Rough figures, taken from calculations and perturbed at random

Compound; Space group; Case; Functional; Remark; Result
zinc-blende gallium phosphide; -; interstitial Zr diffusion, q=+1, unpaired electrons: 3; approximate r2SCAN; "If the spin changes on the way, to 1 unpaired electrons, the barrier in r2SCAN could be as low as 1.49 eV; If the spin changes on the way, to 1 unpaired electrons, the barrier in HSE06 could be as low as 1.59 eV"; 3D migration barrier 2.38 eV
hexagonal boron nitride; -; interstitial Mo diffusion, q=+2, unpaired electrons: 2; approximate r2SCAN; -; barrier to migration along the (0 0 1) plane 1.86 eV
zircon-type ZrSiO4; -; interstitial C diffusion, q=-2; approximate r2SCAN; -; migration energy (E_m) parallel to [1 0 0] 1.42 eV
rhombohedral perovskite lanthanum aluminate; -; complex of Mg incorporated on the Al sublattice and a missing Al atom (Mg_Al–v_Al); approximate HSE06; -; binding energy E_b (energy released on pairing) for Mg_Al¹⁻ + v_Al³⁻ ⇌ (Mg_Al-v_Al)⁴⁻ -0.22 eV
wurtzite gallium nitride; -; interstitial Li diffusion, q=+1; approximate HSE06; -; migration energy (E_m) parallel to [0 0 1] 1.5 eV
bixbyite In2O3; Ia-3; N on O's site; approximate HSE06; -; (2+/3+) CTL above the VBM 0.94 eV
HZO; Pc; Ta incorporated on the Hf sublattice (Ta_Hf), an ordered alloy; approximate HSE06; some electrons of Ta_Hf(-3) may be the host's own; (3-/1-) CTL below the CBM 0.28 eV
α-quartz SiO2; P3221; As on Si's site next to F on O's site; approximate HSE06; -; (2-/0) CTL above the VBM 6.8 eV
beta-silicon nitride; P6_3/m; complex of Al incorporated on the Si sublattice and O incorporated on the N sublattice (Al_Si–O_N); approximate HSE06; the host may rearrange around O_N(0); binding energy E_b (energy released on pairing) for neutral defects 4.73 eV
4H-silicon carbide; P6_3mc; complex of F incorporated on the C sublattice and vanadium incorporated on the Si sublattice; approximate HSE06; F_C–vanadium_Si(+4) may not be converged; (3+/4+) CTL above the VBM 0.41 eV
germanium-I; -; complex of Sb at a substitutional site and Sb at a substitutional site (Sb_Ge–Sb_Ge); approximate HSE06; -; binding energy E_b (energy released on pairing) for neutral defects -0.56 eV
β-gallium oxide; C2/m; complex of Ca incorporated on the Ga sublattice and Mg incorporated on the Ga sublattice (Ca_Ga–Mg_Ga); approximate HSE06; -; (1-/0) CTL above the VBM 1.17 eV
argutite (germanium dioxide); -; complex of Si incorporated on the Ge sublattice and a missing Ge atom (Si_Ge–v_Ge); approximate HSE06; "Si_Ge–v_Ge can rearrange into a lower defect; v_Ge can rearrange into a lower defect"; binding energy E_b (energy released on pairing) for Si_Ge⁰ + v_Ge³⁻ ⇌ (Si_Ge-v_Ge)³⁻ 0.46 eV
α-alumina; R-3c; complex of C incorporated on the O sublattice and Cl incorporated on the O sublattice (C_O–Cl_O); approximate HSE06; "C_O–Cl_O(+4) may not be converged; the host may rearrange around C_O–Cl_O(+3); the host may rearrange around C_O–Cl_O(+4)"; (3+/4+) CTL above the VBM 2.26 eV
2H-molybdenum disulfide; -; complex of N incorporated on the S sublattice and P incorporated on the S sublattice (N_S–P_S); approximate HSE06; -; binding energy E_b (energy released on pairing) for N_S⁰ + P_S¹⁻ + h⁺ ⇌ (N_S-P_S)⁰ 0.55 eV
zircon-type hafnium silicate; -; complex of P incorporated on the Si sublattice and a Si antisite on the Hf site (P_Si–Si_Hf); approximate HSE06; "P_Si–Si_Hf(-4) may not be converged; the host may rearrange around P_Si–Si_Hf(-4)"; (4-/1-) CTL above the VBM 5.62 eV
fluorite-type calcium fluoride; -; interstitial Pd diffusion, q=0; approximate r2SCAN; -; 3D migration barrier 0.35 eV
wurtzite ZnO; P63mc; N on O's site next to Na on Zn's site; approximate HSE06; a level of Na_Zn may be missing; binding energy E_b (energy released on pairing) for N_O⁰ + Na_Zn¹⁻ ⇌ (N_O-Na_Zn)¹⁻ 0.13 eV
baddeleyite (zirconia); -; complex of Cl incorporated on the O sublattice and Ge incorporated on the Zr sublattice (Cl_O–Ge_Zr); approximate HSE06; -; binding energy E_b (energy released on pairing) for neutral defects 2.02 eV
zinc-blende GaAs; F-43m; C on As's site next to Mg on Ga's site; approximate HSE06; -; binding energy E_b (energy released on pairing) for C_As¹⁻ + Mg_Ga¹⁻ ⇌ (C_As-Mg_Ga)²⁻ 0.07 eV
diamond-cubic silicon; -; interstitial vanadium diffusion, q=0, unpaired electrons: 1; approximate HSE06; "If the spin changes on the way, to 5 unpaired electrons, the barrier in r2SCAN could be as low as 1.18 eV; In HSE06 the form with 5 unpaired electrons is 0.09 eV lower, and its own barrier is 1.00 eV; If the spin changes on the way, to 3 unpaired electrons, the barrier in r2SCAN could be as low as 1.38 eV; If the spin changes on the way, to 3 unpaired electrons, the barrier in HSE06 could be as low as 1.12 eV"; 3D migration barrier 1.84 eV
cubic yttrium oxide; Ia-3; complex of Hf incorporated on the Y sublattice and a missing O atom (Hf_Y–v_O); approximate HSE06; -; (0/1+) CTL above the VBM 4.71 eV
ordered crystalline IGZO; -; interstitial Br diffusion, q=+1; approximate r2SCAN; -; migration energy (E_m) parallel to [0 1 0] 1.27 eV
ordered zinc-blende InGaAs2; -; interstitial Zn diffusion, q=+2; approximate r2SCAN; -; barrier to migration along the (0 0 1) plane 0.75 eV